Q: What does ML-HSE06 with spin–orbit coupling give for CdSe0.875Te0.125/Zn0.125Cd0.5Mg0.375S0.9375Se0.0625 on Al0.0625Ga0.9375Sb(001) (remark: this method failed a lab check)?
A: The valence band step from Zn₀.₁₂₅Cd₀.₅Mg₀.₃₇₅S₀.₉₃₇₅Se₀.₀₆₂₅ to CdSe₀.₈₇₅Te₀.₁₂₅ is 0.70 eV.

Q: What does ML-HSE06 with spin–orbit coupling give for the interface of ZnS with ZnS₀.₈₁₂₅Te₀.₁₈₇₅ (substrate: ZnS₀.₆₈₇₅Se₀.₃₁₂₅(001)) (remark: this method failed a lab check)?
A: The valence band step from ZnS₀.₈₁₂₅Te₀.₁₈₇₅ to ZnS is -0.74 eV.

Task: estimate the ML-HSE06 with spin–orbit coupling result for CdSe0.625Te0.375/InP0.5625Sb0.4375 on GaSb(110) (remark: this method failed a lab check).
Answer: valence band step from InP₀.₅₆₂₅Sb₀.₄₃₇₅ to CdSe₀.₆₂₅Te₀.₃₇₅ -0.55 eV

Q: What does ML-HSE06 with spin–orbit coupling give for the interface of AlP with In₀.₆₂₅Ga₀.₃₇₅As (substrate: InP(001)) (remark: this method failed a lab check)?
A: The valence band step from In₀.₆₂₅Ga₀.₃₇₅As to AlP is -0.66 eV.

Q: What does ML-HSE06 with spin–orbit coupling give for the interface of AlAs₀.₁₈₇₅P₀.₈₁₂₅ with Al₀.₇₅Ga₀.₂₅As (substrate: GaAs₀.₁₂₅P₀.₈₇₅(001)) (remark: this method failed a lab check)?
A: The valence band step from Al₀.₇₅Ga₀.₂₅As to AlAs₀.₁₈₇₅P₀.₈₁₂₅ is -0.71 eV.

Task: estimate the ML-HSE06 with spin–orbit coupling result for the interface of Cd₀.₈₁₂₅Mg₀.₁₈₇₅Te with Cd₀.₅Mg₀.₅Te (substrate: MgSe₀.₃₇₅Te₀.₆₂₅(001)) (remark: this method failed a lab check).
Answer: valence band step from Cd₀.₅Mg₀.₅Te to Cd₀.₈₁₂₅Mg₀.₁₈₇₅Te 0.24 eV

Q: What does ML-HSE06 with spin–orbit coupling give for the interface of In₀.₁₈₇₅Ga₀.₈₁₂₅As₀.₁₂₅Sb₀.₈₇₅ with In₀.₅₆₂₅Al₀.₄₃₇₅As (substrate: GaAs(001)) (remark: this method failed a lab check)?
A: The valence band step from In₀.₅₆₂₅Al₀.₄₃₇₅As to In₀.₁₈₇₅Ga₀.₈₁₂₅As₀.₁₂₅Sb₀.₈₇₅ is 1.18 eV.

Q: What does ML-HSE06 with spin–orbit coupling give for the interface of Zn₀.₄₃₇₅Cd₀.₅₆₂₅Se with MgS₀.₉₃₇₅Te₀.₀₆₂₅ (substrate: Si₀.₅Ge₀.₅(001)) (remark: this method failed a lab check)?
A: The valence band step from MgS₀.₉₃₇₅Te₀.₀₆₂₅ to Zn₀.₄₃₇₅Cd₀.₅₆₂₅Se is 0.92 eV.

Task: estimate the ML-HSE06 with spin–orbit coupling result for the interface of Cd₀.₈₁₂₅Mg₀.₁₈₇₅S₀.₈₁₂₅Te₀.₁₈₇₅ with Al₀.₁₂₅Ga₀.₈₇₅As₀.₆₈₇₅Sb₀.₃₁₂₅ (substrate: GaAs(110)) (remark: this method failed a lab check).
Answer: valence band step from Al₀.₁₂₅Ga₀.₈₇₅As₀.₆₈₇₅Sb₀.₃₁₂₅ to Cd₀.₈₁₂₅Mg₀.₁₈₇₅S₀.₈₁₂₅Te₀.₁₈₇₅ -1.27 eV

Q: What does ML-HSE06 with spin–orbit coupling give for InP/GaAs0.5P0.5 on GaAs(001) (remark: this method failed a lab check)?
A: The valence band step from GaAs₀.₅P₀.₅ to InP is -0.13 eV.

Task: estimate the ML-HSE06 with spin–orbit coupling result for the interface of In₀.₅Ga₀.₅P with Al₀.₈₇₅In₀.₁₂₅As (substrate: GaAs(001)) (remark: this method failed a lab check).
Answer: valence band step from Al₀.₈₇₅In₀.₁₂₅As to In₀.₅Ga₀.₅P -0.06 eV

Task: estimate the ML-HSE06 with spin–orbit coupling result for the interface of Hg₀.₁₈₇₅Zn₀.₈₁₂₅Se with In₀.₀₆₂₅Al₀.₅₆₂₅Ga₀.₃₇₅As₀.₄₃₇₅Sb₀.₅₆₂₅ (substrate: InP(001)) (remark: this method failed a lab check).
Answer: valence band step from In₀.₀₆₂₅Al₀.₅₆₂₅Ga₀.₃₇₅As₀.₄₃₇₅Sb₀.₅₆₂₅ to Hg₀.₁₈₇₅Zn₀.₈₁₂₅Se -0.88 eV

Task: estimate the ML-HSE06 with spin–orbit coupling result for the interface of In₀.₅₆₂₅Al₀.₄₃₇₅As with In₀.₉₃₇₅Ga₀.₀₆₂₅As₀.₂₅P₀.₇₅ (substrate: InP(110)) (remark: this method failed a lab check).
Answer: valence band step from In₀.₉₃₇₅Ga₀.₀₆₂₅As₀.₂₅P₀.₇₅ to In₀.₅₆₂₅Al₀.₄₃₇₅As 0.08 eV

Q: What does ML-HSE06 with spin–orbit coupling give for the interface of ZnO with In₀.₁₈₇₅Al₀.₅₆₂₅Ga₀.₂₅N (substrate: In₀.₂₅Al₀.₁₂₅Ga₀.₆₂₅N(0001)) (remark: this method failed a lab check)?
A: The valence band step from In₀.₁₈₇₅Al₀.₅₆₂₅Ga₀.₂₅N to ZnO is 0.22 eV.

Task: estimate the ML-HSE06 with spin–orbit coupling result for the interface of GaAs with Cd₀.₅₆₂₅Mg₀.₄₃₇₅S₀.₁₈₇₅Se₀.₈₁₂₅ (substrate: GaAs₀.₇₅P₀.₂₅(001)) (remark: this method failed a lab check).
Answer: valence band step from Cd₀.₅₆₂₅Mg₀.₄₃₇₅S₀.₁₈₇₅Se₀.₈₁₂₅ to GaAs 1.16 eV

Task: estimate the ML-HSE06 with spin–orbit coupling result for the interface of Zn₀.₁₂₅Cd₀.₅Mg₀.₃₇₅S₀.₄₃₇₅Se₀.₅₆₂₅ with In₀.₃₁₂₅Ga₀.₆₈₇₅As (substrate: AlAs₀.₅₅Sb₀.₄₅(001)) (remark: this method failed a lab check).
Answer: valence band step from In₀.₃₁₂₅Ga₀.₆₈₇₅As to Zn₀.₁₂₅Cd₀.₅Mg₀.₃₇₅S₀.₄₃₇₅Se₀.₅₆₂₅ -1.44 eV

Task: estimate the ML-HSE06 with spin–orbit coupling result for the interface of Si₀.₅₉₃₇₅Ge₀.₂₈₁₂₅Sn₀.₁₂₅ with GaP₀.₈₁₂₅Sb₀.₁₈₇₅ (substrate: Ge(110)) (remark: this method failed a lab check).
Answer: valence band step from GaP₀.₈₁₂₅Sb₀.₁₈₇₅ to Si₀.₅₉₃₇₅Ge₀.₂₈₁₂₅Sn₀.₁₂₅ 0.28 eV

Task: estimate the ML-HSE06 with spin–orbit coupling result for the interface of In₀.₇₅Ga₀.₂₅As₀.₈₇₅Sb₀.₁₂₅ with In₀.₃₇₅Al₀.₆₂₅P (substrate: In₀.₃₇₅Al₀.₆₂₅As(001)) (remark: this method failed a lab check).
Answer: valence band step from In₀.₃₇₅Al₀.₆₂₅P to In₀.₇₅Ga₀.₂₅As₀.₈₇₅Sb₀.₁₂₅ 0.91 eV

Q: What does ML-HSE06 with spin–orbit coupling give for In0.25Ga0.75As/ZnS0.625Te0.375 on InP(001) (remark: this method failed a lab check)?
A: The valence band step from ZnS₀.₆₂₅Te₀.₃₇₅ to In₀.₂₅Ga₀.₇₅As is 0.42 eV.

Task: estimate the ML-HSE06 with spin–orbit coupling result for the interface of In₀.₁₈₇₅Al₀.₁₈₇₅Ga₀.₆₂₅As₀.₅Sb₀.₅ with GaAs₀.₇₅Sb₀.₂₅ (substrate: InP(001)) (remark: this method failed a lab check).
Answer: valence band step from GaAs₀.₇₅Sb₀.₂₅ to In₀.₁₈₇₅Al₀.₁₈₇₅Ga₀.₆₂₅As₀.₅Sb₀.₅ 0.04 eV

Q: What does ML-HSE06 with spin–orbit coupling give for the interface of GaAs₀.₇₅Sb₀.₂₅ with Zn₀.₆₂₅Mg₀.₃₇₅Se (substrate: GaAs(001)) (remark: this method failed a lab check)?
A: The valence band step from Zn₀.₆₂₅Mg₀.₃₇₅Se to GaAs₀.₇₅Sb₀.₂₅ is 1.61 eV.

Q: What does ML-HSE06 with spin–orbit coupling give for In0.25Al0.75N/Mg0.0625Cd0.1875Zn0.75O on ZnO(0001) (remark: this method failed a lab check)?
A: The valence band step from Mg₀.₀₆₂₅Cd₀.₁₈₇₅Zn₀.₇₅O to In₀.₂₅Al₀.₇₅N is -0.29 eV.

Task: estimate the ML-HSE06 with spin–orbit coupling result for the interface of GaAs₀.₅P₀.₅ with In₀.₈₇₅Al₀.₁₂₅As (substrate: Sn(110)) (remark: this method failed a lab check).
Answer: valence band step from In₀.₈₇₅Al₀.₁₂₅As to GaAs₀.₅P₀.₅ 0.19 eV

Q: What does ML-HSE06 with spin–orbit coupling give for the interface of In₀.₈₁₂₅Al₀.₁₈₇₅As with In₀.₁₂₅Al₀.₈₇₅As₀.₂₅Sb₀.₇₅ (substrate: GaSb(001)) (remark: this method failed a lab check)?
A: The valence band step from In₀.₁₂₅Al₀.₈₇₅As₀.₂₅Sb₀.₇₅ to In₀.₈₁₂₅Al₀.₁₈₇₅As is -0.18 eV.